Surrogate-model predictions

compound	functional	remark	W_sep [J/m^2]
In(101) bonded to calcium hexaboride-structured LaB₆(111)	surrogate r2SCAN+rVV10	this method has passed no lab check, and failed one on pairs that react	0.92
Fm-3m ThSe(100) on P-6m2 MoP(10-11)	surrogate r2SCAN+rVV10	-	2.62
ScTaO₄(110)/trigonal GeO₂(10-10) interface	surrogate r2SCAN+rVV10	-	1.79
Fd-3m YNi2(111) on P21/m PbTi3O7(001)	surrogate r2SCAN+rVV10	this method failed a lab check: work of separation	2.51
GeS₂(001)/MgAl₂Se₄(0001) interface	surrogate r2SCAN+rVV10	-	0.21
Nb₂C(100)/Ta(110) interface	surrogate r2SCAN+rVV10	-	3.82
P6/mmm ThNi2(10-11) on P6/mmm TaB2(10-11)	surrogate r2SCAN+rVV10	-	3.21
Sn(110)/BaZrO₃(100) interface	surrogate r2SCAN+rVV10	this method failed a lab check: work of separation	0.64
VP(10-10)/NiSi(111) interface	surrogate r2SCAN+rVV10	-	2.73
P4/nmm AcOBr(001) on C2/m Ga2O3(100)	surrogate r2SCAN+rVV10	-	0.38
TiGa₃(001)/Nd(0001) interface	surrogate r2SCAN+rVV10	-	2.67
TmTl(111)/PtTe(0001) interface	surrogate r2SCAN+rVV10	-	1.86
SrTl(100)/AlInAs₂(112) [zincblende (110)] interface	surrogate r2SCAN+rVV10	this method failed a lab check: work of separation	1.33
NbP(101)/Zr₃Al₃C₅(0001) interface	surrogate r2SCAN+rVV10	-	2.7
ThSe(100)/CuAu(110) interface	surrogate r2SCAN+rVV10	-	2.1
I41/amd GdVO4(100) on Fm-3m Xe(111)	surrogate r2SCAN+rVV10	-	0.16
YIr₂(111)/LaZn(100) interface	surrogate r2SCAN+rVV10	-	3.39
BaAg₅(0001)/SrAg₅(0001) interface	surrogate r2SCAN+rVV10	-	2.11
Pd₃Sn(100)/Ca₄Sb₂O(001) interface	surrogate r2SCAN+rVV10	this method failed a lab check: work of separation	1.98
Pm-3m ThRh3(111) on R-3m Bi2Te2Se(0001)	surrogate r2SCAN+rVV10	this method failed a lab check: work of separation	1.62
P-4m2 CdZnTe2(100) [zincblende (110)] on P-43m Cu3TaS4(110)	surrogate r2SCAN+rVV10	-	0.58
Fd-3m C(110) on P212121 ZnO2H2(001)	surrogate r2SCAN+rVV10	-	1.85
Ti₃Ge(101)/BaMoO₃(111) interface	surrogate r2SCAN+rVV10	-	3.26
TiAl(101)/Au(110) interface	surrogate r2SCAN+rVV10	-	3.17
Er(0001)/InGaN₂(010) [wurtzite (10-10)] interface	surrogate r2SCAN+rVV10	this method failed a lab check: work of separation	3.39
Pt₃Si(110)/RuTe₂(100) interface	surrogate r2SCAN+rVV10	this method failed a lab check: work of separation	1.64
Fe₂B(211)/trigonal GeO₂(10-10) interface	surrogate r2SCAN+rVV10	this method failed a lab check: work of separation	2.65
ThRh₃(111)/WC(10-10) interface	surrogate r2SCAN+rVV10	-	4.2
InAs(100)/SiC(100) [F-43m] interface	surrogate r2SCAN+rVV10	-	3.38
BaNb₄O₆(001)/MgO(100) interface	surrogate r2SCAN+rVV10	this method failed a lab check: work of separation	1.91
Ca(100)/CsN₃(110) interface	surrogate r2SCAN+rVV10	this method failed a lab check: work of separation	0.25
Hf₃Te₂(001)/CoPt(101) interface	surrogate r2SCAN+rVV10	-	0.97